Estimates for ideal, clean interfaces

We ran surrogate r²SCAN+rVV10 on Sc(0001)/fluorite-type CdF₂(111) (remark: this method failed a lab check: a work of adhesion's change between two substrates) and found that its work of separation is 3.75 J/m².

We ran surrogate r²SCAN+rVV10 on Pb(111)/matlockite-type LaOCl(001) (remark: this method failed a lab check: a work of adhesion's change between two substrates) and found that its work of separation is 0.29 J/m².

When Pm-3m ThRh3(100) on Cmc21 Rb2Se3(010) is calculated with surrogate r²SCAN+rVV10 (remark: this method failed a lab check: work of separation), the work of separation is 2.1 J/m².

When a cubic CoSi(111)/trigonal PtS₂(0001) stack is calculated with surrogate r²SCAN+rVV10 (remark: this method failed a lab check: work of separation), the work of separation is 2.37 J/m².

We ran surrogate r²SCAN+rVV10 on Pm-3m CoGa(110) on I4/mcm V5Si3(110) and found that its work of separation is 4.08 J/m².

When V(110) on WSi2(110) (molybdenum disilicide structure) is calculated with surrogate r²SCAN+rVV10 (remark: this method has passed no lab check, and failed one on pairs that react), the work of separation is 5.04 J/m².

When an antiperovskite Ti₃InN(111)/orthorhombic RuP₂(001) stack is calculated with surrogate r²SCAN+rVV10 (remark: this method failed a lab check: work of separation), the work of separation is 4.12 J/m².

We ran surrogate r²SCAN+rVV10 on Im-3m V(111) on Fm-3m SrF2(111) (remark: this method failed a lab check: work of separation) and found that its work of separation is 1.59 J/m².

When a trigonal SiTe₂(0001)/rhombohedral KSmS₂(10-14) stack is calculated with surrogate r²SCAN+rVV10 (remark: this method failed a lab check: work of separation), the work of separation is 0.29 J/m².

When Cd(0001)/TaN-terminated TaN(0001) (ε-TaN type) is calculated with surrogate r²SCAN+rVV10 (remark: this method has passed no lab check, and failed one on pairs that react), the work of separation is 1.23 J/m².

We ran surrogate r²SCAN+rVV10 on a C15 ScNi₂(111)/cubic InSb(111)A stack (remark: this method failed a lab check: work of separation) and found that its work of separation is 2.28 J/m².

When CuAu(101)/TiSi₂(010) (C54 type) is calculated with surrogate r²SCAN+rVV10 (remark: this method has passed no lab check, and failed one on pairs that react), the work of separation is 2.89 J/m².

We ran surrogate r²SCAN+rVV10 on Fm-3m TaN(100) on P6/mmm LaCu2(10-10) and found that its work of separation is 2.14 J/m².

When a cubic LaNi₂(111)/orthorhombic RuSb₂(110) stack is calculated with surrogate r²SCAN+rVV10 (remark: this method failed a lab check: work of separation), the work of separation is 2.29 J/m².

We ran surrogate r²SCAN+rVV10 on a cubic NaCl(110)/orthorhombic CaSO₄(001) stack and found that its work of separation is 0.33 J/m².

We ran surrogate r²SCAN+rVV10 on a hexagonal YCu₅(0001)/fluorite-type NiSi₂(111) stack and found that its work of separation is 2.99 J/m².

When an orthorhombic ZrPtGe(001)/cubic AlP(111)A stack is calculated with surrogate r²SCAN+rVV10 (remark: this method failed a lab check: work of separation), the work of separation is 2.59 J/m².

We ran surrogate r²SCAN+rVV10 on a rhombohedral Bi₂Te₂Se(0001)/hexagonal Sr₃GaN₃(10-11) stack and found that its work of separation is 0.55 J/m².

When P42/mmc PtS(101) on F-43m TiNiSn(110) is calculated with surrogate r²SCAN+rVV10, the work of separation is 2.49 J/m².

When a hexagonal NiSb(10-10)/rhombohedral RbErO₂(10-14) stack is calculated with surrogate r²SCAN+rVV10 (remark: this method failed a lab check: work of separation), the work of separation is 0.55 J/m².

When Ir(001)/SnO2-terminated cubic perovskite-type BaSnO₃(001) is calculated with surrogate r²SCAN+rVV10 (remark: this method failed a lab check: a work of adhesion's change between two substrates), the work of separation is 2.37 J/m².

We ran surrogate r²SCAN+rVV10 on Fm-3m KI(100) on Fd-3m C(110) and found that its work of separation is 0.41 J/m².

When P63/mmc TaS2(0001) on R-3 MgTiO3(0001) is calculated with surrogate r²SCAN+rVV10 (remark: this method failed a lab check: work of separation), the work of separation is 0.55 J/m².

When an orthorhombic W₂C(010)/cubic Li₃Sb(111) stack is calculated with surrogate r²SCAN+rVV10 (remark: this method failed a lab check: work of separation), the work of separation is 2.08 J/m².

We ran surrogate r²SCAN+rVV10 on I4/mcm Cr5B3(001) on Pm-3m Ni3Ge(100) and found that its work of separation is 6.5 J/m².

We ran surrogate r²SCAN+rVV10 on a bcc Ta(100)/aragonite-type LaBO₃(101) stack (remark: this method failed a lab check: work of separation) and found that its work of separation is 1.42 J/m².

When a hexagonal Ti(0001)/cubic NdB₆(111) stack is calculated with surrogate r²SCAN+rVV10, the work of separation is 3.94 J/m².

When Pnma Sb2Se3(100) on R-3m NaErS2(10-14) is calculated with surrogate r²SCAN+rVV10, the work of separation is 0.29 J/m².

We ran surrogate r²SCAN+rVV10 on P-6m2 LiPd(0001) on Fd-3m ZnAl2S4(111) (remark: this method failed a lab check: work of separation) and found that its work of separation is 1.97 J/m².

We ran surrogate r²SCAN+rVV10 on P63/mmc Ru(10-10) on P3121 BaZnO2(10-10) (remark: this method failed a lab check: work of separation) and found that its work of separation is 2.22 J/m².

When a hexagonal NbSi₂(0001)/fcc Ac(111) stack is calculated with surrogate r²SCAN+rVV10, the work of separation is 2.57 J/m².

We ran surrogate r²SCAN+rVV10 on a fcc Ag(110)/tetragonal BaTiO₃(100) stack (remark: this method failed a lab check: work of separation) and found that its work of separation is 1.15 J/m².